# A fitted model's guesses for materials that may not exist

| crystal | symmetry | functional | RI at 589 nm |
|---|---|---|---|
| C26H22Cl2N2O2 | P-1 | ML-r²SCAN+rVV10 shifted to the HSE06 gap | 1.97 |
| Tl2Fe2CNO8 | R32 | ML-r²SCAN+U shifted to the HSE06 gap | 2.12 |
| SiGe21H24S2O10 | P1 | ML-r²SCAN+rVV10 shifted to the HSE06 gap | 2.26 |
| TaSO5 | P1 | ML-r²SCAN shifted to the HSE06 gap | 1.90 |
| B10H19Br2Rh3 | P2_1 | ML-r²SCAN+rVV10 shifted to the HSE06 gap | 2.19 |
| K2BaMo2O8 | R3m | ML-r²SCAN+rVV10 shifted to the HSE06 gap | 1.88 |
| Ba2SmGaFe4S11 | R-3 | ML-r²SCAN+rVV10 shifted to the HSE06 gap | 3.29 |
| C30H22Br8Mn2La4O12 | P-1 | ML-r²SCAN+rVV10 shifted to the HSE06 gap | 1.91 |